Estimates for ideal, clean interfaces

## Ge2As2Te5(0001) [P-3m1] covered by MgCl2(0001) [P-3m1]
ML-r2SCAN+rVV10 results
interface separation energy: 0.19 J/m^2

## ZnSe(111)B [F-43m] covered by Sc5Si3(0001) [P63/mcm]
ML-r2SCAN+rVV10 results
remark: this method failed a lab check: work of separation
interface separation energy: 2.04 J/m^2